Estimates for ideal, clean interfaces

Task: estimate the estimated r2SCAN+rVV10 result for the R-3c Fe2O3(10-11)/Fm-3m Rb2PtCl6(100) interface.
Answer: interface separation energy 0.3 J/m^2

Q: What does estimated r2SCAN+rVV10 give for SrS (100) [Fm-3m] on a BaSnO$_3$ (110) [Pm-3m] substrate?
A: The interface separation energy is 0.7 J/m^2.

Q: What does estimated r2SCAN+rVV10 give for Ti$_8$Se$_3$ (001) [C2/m] on a Ni$_2$In$_3$ (01-11) [P-3m1] substrate?
A: The interface separation energy is 2.3 J/m^2.

Q: What does estimated r2SCAN+rVV10 give for SmRh (110) [Pm-3m] on a V$_3$S (101) [I-42m] substrate?
A: The interface separation energy is 3 J/m^2.

Q: What does estimated r2SCAN+rVV10 give for TaB$_2$ (10-11) [P6/mmm] on an AlTi$_4$N$_3$ (0001) [P6$_3$/mmc] substrate?
A: The interface separation energy is 4.9 J/m^2.

Task: estimate the estimated r2SCAN+rVV10 result for V$_2$GaC (0001) [P6$_3$/mmc] on a WSe$_2$ (0001) [P6$_3$/mmc] substrate (remark: this method failed a lab check: work of separation).
Answer: interface separation energy 1.6 J/m^2

Q: What does estimated r2SCAN+rVV10 give for NbAs (103) [I4$_1$md] on a NaBr (100) [Fm-3m] substrate (remark: this method failed a lab check: work of separation)?
A: The interface separation energy is 0.3 J/m^2.

Q: What does estimated r2SCAN+rVV10 give for Pb (100) [Fm-3m] on a Pd (111) [Fm-3m] substrate?
A: The interface separation energy is 2.8 J/m^2.

Task: estimate the estimated r2SCAN+rVV10 result for CuPd(110) on MoO2(−101) (tugarinovite structure) (remark: this method has passed no lab check, and failed one on pairs that react).
Answer: work of interfacial separation per unit area 1.2 J/m^2

Q: What does estimated r2SCAN+rVV10 give for SnO (001) [P4/nmm] on a Si$_3$Ge (112) [P-4m2] [diamond structure (110)] substrate?
A: The interface separation energy is 0.9 J/m^2.

Task: estimate the estimated r2SCAN+rVV10 result for MgB$_2$ (10-10) [P6/mmm] on a Pt (111) [Fm-3m] substrate.
Answer: interface separation energy 4.7 J/m^2

Task: estimate the estimated r2SCAN+rVV10 result for Mg (0001) [P6$_3$/mmc] on a PtAl (110) [P2$_1$3] substrate.
Answer: interface separation energy 2.7 J/m^2

Q: What does estimated r2SCAN+rVV10 give for NbSe$_2$ (0001) [P6$_3$/mmc] on an YTaO$_4$ (010) [P2/c] substrate (remark: this method failed a lab check: work of separation)?
A: The interface separation energy is 0.3 J/m^2.

Q: What does estimated r2SCAN+rVV10 give for P42/n Zr3Ge(100) on P6/mmm ScB2(11-20)?
A: The interface separation energy is 4.2 J/m^2.

Q: What does estimated r2SCAN+rVV10 give for Sb (0001) [R-3m] on a Si (111) [Fd-3m] substrate (remark: this method failed a lab check: work of separation)?
A: The interface separation energy is 1.2 J/m^2.

Task: estimate the estimated r2SCAN+rVV10 result for Ir (100) [Fm-3m] on a LaMg$_3$ (111) [Fm-3m] substrate.
Answer: interface separation energy 4.3 J/m^2